# Estimates from a network trained on simulations for known or invented materials (not calculations)

Formula & Space group & Case & Method & Remark & Result \\
\hline
La8 O18 Pb3 Zn3 & P-4, No. 81 & - & ML-r2SCAN+U & - & incompressibility 101 GPa \\
(001)-oriented Co1 Mg1 O11 Sb1 V3 surface & C2/c, No. 15 & from the bulk band edges & ML-r2SCAN+U & - & ionisation energy 5.9 eV \\
MoSi2O7 & P4bm & - & ML-r2SCAN+rVV10 & - & predicted bandgap energy 3.3 eV \\
BaY2MnS5 & I4/mcm & temperature: 300 & ML-DFT-r2SCAN & - & isotopically pure average lattice thermal conductivity at 300 K (r2SCAN, BTE) 1.2 W/(m·K) \\
HfGe7O16 & Immm & - & ML-DFT-r2SCAN & - & electronic part of the relative permittivity at the r²SCAN level 4.1 \\
Ba1 La2 O5 Pt1 & P4/mbm, No. 127 & nitrogen substitutional on oxygen & ML-r2SCAN with HSE06 band edges & further charges may be stable & (0/1-) thermodynamic transition level above the valence band edge 1.5 eV \\
Ba2ZrSnO6 & Fm-3m & - & ML-DFT-r2SCAN & - & high-frequency relative permittivity 4.3 \\
Cd$_{x}$Mg$_{1-x}$Te (x = 0.8125)–Hg$_{0.3125}$Cd$_{0.6875}$S$_{0.5}$Te$_{0.5}$ heterointerface, pseudomorphic on CdTe(001) & - & - & ML-HSE06 with spin–orbit coupling & this method failed a lab check & VBO (Cd$_{0.8125}$Mg$_{0.1875}$Te − Hg$_{0.3125}$Cd$_{0.6875}$S$_{0.5}$Te$_{0.5}$) -0.1 eV \\
Al8O7Cl8 & Cmm2 & (150) surface & ML-DFT-r2SCAN & - & surface energy σ 0.7 J m-2 \\
As4 B1 In2 La1 & Pc, No. 7 & - & ML-DFT-r2SCAN & - & incompressibility 65 GPa \\
Mn3ZnGe2 & Cmcm & (010) surface & ML-DFT-r2SCAN & - & work function Φ 4.4 eV \\
Cr1 Na1 P2 S7 & C2, No. 5 & fluorine substitutional on sulfur, in the growth regime where the defect forms most readily & ML-r2SCAN with HSE06 band edges & further charges may be stable & defect formation energy with E$_{F}$ halfway between the VBM and CBM 1.2 eV \\
glassy Sr$_{0.2}$As$_{0.52}$Se$_{0.28}$ & - & - & ML-r2SCAN with HSE06's shift & a learned potential made the glass; this method failed a lab check & predicted E$_{Tauc}$ 1.5 eV \\
As1 H1 O2 & Pbcm, No. 57 & - & ML-DFT-r2SCAN & - & incompressibility 15 GPa \\
P63/mmc RhTe(10-11) on Pnma Ca3SiO(100) & - & - & ML-r2SCAN+rVV10 with HSE06 band edges & this method failed a lab check & n-type SBH 0.8 eV \\
C$_{5}$H$_{4}$N$_{2}$O$_{5}$Pb & P2$_{1}$/c, No. 14 & - & ML-DFT-HSE06 & - & predicted bandgap energy 4.0 eV \\
(11-21)-oriented Pr1 Pt1 Si1 surface & P-62m, No. 189 & - & ML-DFT-r2SCAN & - & r2SCAN-calculated adsorption energy E$_{ads}$ for NH$_{2}$ -1.2 eV \\
Cl2 Ge10 H4 P2 S1 & P-1, No. 2 & - & ML-r2SCAN+rVV10 & - & average electron effective mass 0.5 m₀ \\
(110)-oriented Fe1 Sn3 surface & P-4m2, No. 115 & - & ML-r2SCAN+rVV10 & - & surface energy σ 0.7 J m-2 \\
ScPt(110) on RuAl(110), coincidence cell 2 & - & - & ML-r2SCAN+rVV10 & this method failed a lab check & work of interfacial separation 3.6 J m-2 \\
La1 Mg2 Sb2 & Cmcm, No. 63 & - & ML-r2SCAN+rVV10 & - & shear modulus μ 29 GPa \\
Ga1 La12 Ni6 & Im-3, No. 204 & - & ML-DFT-r2SCAN & - & plasma frequency 2.0 eV \\
Ag(110)/monolayer GeSe contact & - & - & ML-r2SCAN+rVV10 with HSE06 band edges & this method failed a lab check & n-type SBH 0.7 eV \\
Cr3 Eu2 O12 & Pbcn, No. 60 & - & ML-DFT-r2SCAN & without LO-TO splitting & maximum zone-center phonon frequency (no LO-TO splitting) 1025 cm^-1 \\